Estimated by a model fitted to DFT

monoclinic ZrO2 (space group P21/c, no. 14), sodium interstitial paired with a zinc-on-zirconium substitution; estimated HSE06; binding energy (positive if they attract) (between neutral defects) 4.93 eV
GaN, oxygen interstitial paired with an indium-on-gallium substitution; estimated HSE06; binding energy (positive if they attract) (between neutral defects) -0.09 eV
corundum (Al2O3), aluminum vacancy paired with a phosphorus-on-oxygen substitution; ML-HSE06; binding energy (positive if they attract) (between neutral defects) 6.83 eV
diamond cubic Si (space group Fd-3m), Pd on Si's site next to interstitial Li; ML-predicted HSE06; binding energy (positive if they attract) (Pd_Si(-1) + Li_i(+1) + e⁻ → Pd_Si–Li_i(-1)) 0.9 eV
4H-SiC, oxygen interstitial paired with a cadmium-on-silicon substitution; estimated HSE06; binding energy (positive if they attract) (between neutral defects) 1.2 eV
bixbyite In2O3 (space group Ia-3, no. 206), silicon-on-indium substitution paired with a niobium-on-indium substitution; ML-predicted HSE06; binding energy (positive if they attract) (Nb_In(+2) + Si_In(+1) → Nb_In–Si_In(+3)) -0.08 eV
GaAs, tantalum-on-gallium substitution paired with a boron-on-gallium substitution; surrogate HSE06; binding energy (positive if they attract) (B_Ga(0) + Ta_Ga(+2) → B_Ga–Ta_Ga(+2)) -0.04 eV
C (space group Fd-3m), Mg on C's site next to W on C's site; ML-predicted HSE06; binding energy (positive if they attract) (Mg_C(-1) + W_C(+1) → Mg_C–W_C(0)) 5.57 eV
HfO2 (space group Pca21), Se on O's site next to Y on Hf's site; surrogate HSE06; binding energy (positive if they attract) (Se_O(+6) + Y_Hf(+1) → Se_O–Y_Hf(+7)) 1.42 eV
InGaZnO4 (space group P2/m, no. 10), titanium-on-gallium substitution paired with a niobium-on-gallium substitution, ordered arrangement of the alloy atoms; surrogate HSE06; binding energy (positive if they attract) (Fermi level at the valence band's top) -0.46 eV
AlN, beryllium-on-aluminum substitution paired with an arsenic-on-aluminum substitution; ML-estimated HSE06; binding energy (positive if they attract) (Fermi level at the conduction band's bottom) -0.65 eV
alpha-SnO (space group P4/nmm), Mg on Sn's site next to O on Sn's site; ML-estimated HSE06; binding energy (positive if they attract) (Mg_Sn(0) + O_Sn(0) → Mg_Sn–O_Sn(0)) 0.46 eV